Estimated by a model fitted to DFT

aluminum nitride, vanadium interstitial neighboring an Al vacancy; estimated DFT-HSE06; pair binding energy for V(Al)⁻¹ + vanadium(i)⁺² -> (V(Al)-vanadium(i))⁺¹ (positive = bound): 4.98 eV
CuAu-I ordered In0.5Ga0.5As (P-4m2), K(i)–H(i), an ordered alloy; ML-predicted DFT-HSE06; pair binding energy for H(i)⁺¹ + K(i)⁺¹ -> (H(i)-K(i))⁺² (positive = bound): -0.2 eV
silicon, Sb(Si)–Li(Si); ML-estimated DFT-HSE06 (remark: shallow levels aren't counted); (+1/0) level relative to the valence band maximum: 0.08 eV
m-zirconia, Sr(Zr)–Re(Zr); ML-estimated DFT-HSE06 (remark: shallow levels aren't counted); (−2/−3) level relative to the valence band maximum: 5.12 eV
cubic Sc2O3 (Ia-3), Cl on O's site next to Hf on Sc's site; ML-DFT-HSE06; pair binding energy for Cl(O)⁰ + Hf(Sc)⁰ -> (Cl(O)-Hf(Sc))⁰ (positive = bound): 0.77 eV
HfO2 (Pca21), interstitial F next to interstitial Fe; ML-DFT-HSE06 (remark: shallow levels aren't counted); (+3/+2) level relative to the valence band maximum: 1.04 eV
4H-silicon carbide, P(C)–Au(C); ML-predicted DFT-HSE06 (remark: shallow levels aren't counted); (−1/−2) level relative to the valence band maximum: 2.66 eV
hexagonal lanthanum oxide (P-3m1), O(i)–Nb(La); surrogate DFT-HSE06 (remark: shallow levels aren't counted); (0/−1) level relative to the valence band maximum: 3.95 eV
cadmium telluride, Cu diffusing interstitially, q = 0; ML-predicted DFT-r2SCAN; migration barrier: 0.37 eV
sinoite (disilicon dinitride oxide), Hf(Si)–Al(Si); ML-estimated DFT-HSE06; pair binding energy for Al(Si)⁺¹ + Hf(Si)⁰ -> (Al(Si)-Hf(Si))⁺¹ (positive = bound): 0.29 eV
C-type yttrium oxide, F(i)–P(O); estimated DFT-HSE06; pair binding energy for EF at midgap (positive = bound): 1.21 eV
wurtzite BeO (P63mc), Mo on Be's site next to Zn on Be's site; ML-DFT-HSE06 (remark: shallow levels aren't counted); (−2/−3) level's depth below the conduction band minimum: 0.69 eV